Machine-learning estimates for materials that may not exist:

Formula; Symmetry; Method; G [GPa]
Y3Sb4IrPt3; Amm2; ML-DFT (r2SCAN); 39
Al3Ni6Ag3Pt2; P-4, No. 81; ML-DFT (r2SCAN); 60
Sr9Hg8Sb4Pd12; P4/mbm; ML-r2SCAN+rVV10; 24
LaCu4BaAl2; R-3m, No. 166; ML-DFT (r2SCAN); 23
Zr4C3; I4132, No. 214; ML-r2SCAN+rVV10; 124
BaSrPtGe; R3m; ML-r2SCAN+rVV10; 8
Ir2CIn; P63/mmc, No. 194; ML-DFT (r2SCAN); 80
NaAc4AuO8; Cmmm, No. 65; ML-r2SCAN+U; 47
Ba4Ag3Te; Pm, No. 6; ML-DFT (r2SCAN); 12
Sc4Ir3Pd; P4/mmm, No. 123; ML-DFT (r2SCAN); 63
alpha-Li3BN2; -; ML-r2SCAN+rVV10; 52
Cd2Hf2TeSe3; P-1, No. 2; ML-r2SCAN+rVV10; 19
Cs3Ba2Ca2LaBi3F23; Pm, No. 6; ML-DFT (r2SCAN); 22
Ba3MnNb2Mo2O11; Cmm2, No. 35; ML-DFT (r2SCAN); 89
Sc6RuPd2; P-62m, No. 189; ML-DFT (r2SCAN); 20
Sb6H14ClLaMo10O7; P-1; ML-r2SCAN+rVV10; 23
YTiSb3; Pbcm; ML-r2SCAN+rVV10; 45
Nb8SiGe7Ru32; F222; ML-DFT (r2SCAN); 125
YNi2Te2; P4/nmm; ML-DFT (r2SCAN); 26
CdIn4Sb4Se; I-4; ML-r2SCAN+rVV10; 20
LaPt2AlSi; P4/nmm, No. 129; ML-DFT (r2SCAN); 39
Cd2InGaCoCu; Imm2, No. 44; ML-DFT (r2SCAN); 36
Sc20Zr7N26; R3m, No. 160; ML-DFT (PBEsol); 168
Mg2NiGe; P63/mmc, No. 194; ML-DFT (r2SCAN); 55